{"compound": "La2O2S", "space_group": "P-3m1", "system": "temperature: 300", "method": "ML-r2SCAN meta-GGA", "isotopically pure average lattice thermal conductivity at 300 K (r2SCAN, BTE) [W m-1 K-1]": 11}
{"compound": "CuMn2AlTe4", "space_group": "Pmn21", "system": "temperature: 300 K", "method": "ML-r2SCAN+rVV10", "lattice thermal conductivity κl in the absence of isotopic disorder [W m-1 K-1]": 5}
{"compound": "La3In2Sc3O12", "space_group": "Ia-3d", "method": "ML-r2SCAN meta-GGA", "isotopically pure average lattice thermal conductivity at 300 K (r2SCAN, BTE) [W m-1 K-1]": 5}
{"compound": "GeF4", "space_group": "P42/m", "system": "temperature: 300 K", "method": "ML-r2SCAN meta-GGA", "lattice thermal conductivity κl in the absence of isotopic disorder [W m-1 K-1]": 3.0}
{"compound": "MnSO4", "space_group": "Cmcm", "system": "at 300 K", "method": "ML-r2SCAN+U", "lattice thermal conductivity κl in the absence of isotopic disorder [W m-1 K-1]": 4}
{"compound": "BaSb2Te4", "space_group": "P63mc", "system": "temperature: 300", "method": "ML-r2SCAN+rVV10", "isotopically pure average lattice thermal conductivity at 300 K (r2SCAN, BTE) [W m-1 K-1]": 0.7}
{"compound": "La3NdS3N2", "space_group": "P-1", "system": "temperature: 300 K", "method": "ML-r2SCAN meta-GGA", "lattice thermal conductivity κl in the absence of isotopic disorder [W m-1 K-1]": 3.1}
{"compound": "BaAu2SiSe3Te", "space_group": "P1", "system": "at 300 K", "method": "ML-r2SCAN+rVV10", "lattice thermal conductivity κl in the absence of isotopic disorder [W m-1 K-1]": 0.7}
{"compound": "K2SiSe4", "space_group": "C2/m", "system": "temperature: 300 K", "method": "ML-r2SCAN+rVV10", "lattice thermal conductivity κl in the absence of isotopic disorder [W m-1 K-1]": 0.6}
{"compound": "Rb8Si9Pd3O28", "space_group": "Pnma", "system": "temperature: 300", "method": "ML-r2SCAN+rVV10", "isotopically pure average lattice thermal conductivity at 300 K (r2SCAN, BTE) [W m-1 K-1]": 1.1}
{"compound": "RbCuThS3", "space_group": "C2", "method": "ML-r2SCAN meta-GGA", "isotopically pure average lattice thermal conductivity at 300 K (r2SCAN, BTE) [W m-1 K-1]": 1.5}
{"compound": "BaZnO2", "space_group": "Cmcm", "system": "temperature: 300 K", "method": "ML-r2SCAN meta-GGA", "lattice thermal conductivity κl in the absence of isotopic disorder [W m-1 K-1]": 5}